These calculated values have been blurred a little, so none is exact.

Estimated valence band lineup (bottom layer measured from the top layer) for 1L-PbFI/1L-MoSTe (remark: this method failed a lab check: barrier for holes) (approximate r2SCAN+rVV10 with HSE06 band edges): about 2.40 eV.
Approximate r2SCAN+rVV10 with HSE06 band edges puts the valence band lineup (bottom layer measured from the top layer) for 1L-GeS/1L-InSe (remark: this method failed a lab check: barrier for holes) at -1.53 eV.
For the valence band lineup (bottom layer measured from the top layer) of 1L-phosphorene/1L-antimonene (remark: this method failed a lab check: barrier for holes), approximate r2SCAN+rVV10 with HSE06 band edges yields 0.78 eV.
If approximate r2SCAN+rVV10 with HSE06 band edges is used for 1L-HfSeS/1L-WS2 (remark: this method failed a lab check: barrier for holes), the resulting valence band lineup (bottom layer measured from the top layer) is 0.87 eV.
With the approximate r2SCAN+rVV10 with HSE06 band edges functional, the valence band lineup (bottom layer measured from the top layer) for 1L-GaSe/1L-PtSeTe (remark: this method failed a lab check: barrier for holes) works out to 1.40 eV.
Within the approximate r2SCAN+rVV10 with HSE06 band edges approximation, the valence band lineup (bottom layer measured from the top layer) for 1L-TeO2/1L-BiOI (remark: this method failed a lab check: barrier for holes) takes the value about 0.13 eV.
The valence band lineup (bottom layer measured from the top layer) that approximate r2SCAN+rVV10 with HSE06 band edges assigns to Cu2WS4 on WTe2 (remark: this method failed a lab check: barrier for holes) is 2.0 eV.
At the approximate r2SCAN+rVV10 with HSE06 band edges level, the valence band lineup (bottom layer measured from the top layer) for 1L-PtTeSe/1L-PdS2 (remark: this method failed a lab check: barrier for holes) is about -0.8 eV.
The short answer is that the approximate r2SCAN+rVV10 with HSE06 band edges valence band lineup (bottom layer measured from the top layer) for 1L-Sb2Te3/1L-GeI2 (remark: this method failed a lab check: barrier for holes) is -1.50 eV.
Our approximate r2SCAN+rVV10 with HSE06 band edges estimate of the valence band lineup (bottom layer measured from the top layer) for 1L-Bi2Te3/1L-MoSi2N4 (remark: this method failed a lab check: barrier for holes) is -0.41 eV.
Approximate r2SCAN+rVV10 with HSE06 band edges valence band lineup (bottom layer measured from the top layer) for 1L-Bi2Se3/1L-InSe (remark: this method failed a lab check: barrier for holes): about -0.43 eV.
For 1L-Bi2Te2Se/1L-SnS (remark: this method failed a lab check: barrier for holes), approximate r2SCAN+rVV10 with HSE06 band edges gives the valence band lineup (bottom layer measured from the top layer) as about 0.7 eV.
Here the valence band lineup (bottom layer measured from the top layer) for 1L-ZrNCl/1L-MoSi2N4 (remark: this method failed a lab check: barrier for holes) is given by approximate r2SCAN+rVV10 with HSE06 band edges as about 1.35 eV.
The approximate r2SCAN+rVV10 with HSE06 band edges number for the valence band lineup (bottom layer measured from the top layer) of PtSTe on HfSeS (remark: this method failed a lab check: barrier for holes) is about -1.17 eV.
Turning to 1L-Ca(OH)2/1L-GeSe (remark: this method failed a lab check: barrier for holes), the approximate r2SCAN+rVV10 with HSE06 band edges valence band lineup (bottom layer measured from the top layer) amounts to 1.09 eV.
Evaluating the valence band lineup (bottom layer measured from the top layer) for 1L-GaSe/1L-PtSeTe (remark: this method failed a lab check: barrier for holes) with approximate r2SCAN+rVV10 with HSE06 band edges gives about 1.5 eV.
Modelling ZrNI on HfS2 (remark: this method failed a lab check: barrier for holes) with approximate r2SCAN+rVV10 with HSE06 band edges, one finds that the valence band lineup (bottom layer measured from the top layer) is about -1.5 eV.
[approximate r2SCAN+rVV10 with HSE06 band edges] The valence band lineup (bottom layer measured from the top layer) for 1L-LaOCl/1L-PbBi2Te4 (remark: this method failed a lab check: barrier for holes) is about 2.3 eV.
